# ML estimates for possibly hypothetical materials (not simulated directly)

With ML-r²SCAN, we obtain for As9P3IrPd3Au16 in P4/mmm an unscreened plasma frequency of 4.3 eV. With ML-r²SCAN, we obtain for Ag2V2Al in Cmc21 an unscreened plasma frequency of 2.8 eV.